Task: estimate the ML-r2SCAN result for Hf3Pd2Cu (P4/mmm).
Answer: imaginary part of the interband dielectric function at 1.25 eV 24.0

Q: What does ML-r2SCAN give for Rh2Nb6CN (Im-3)?
A: The imaginary part of the interband dielectric function at 0.5 eV is 87.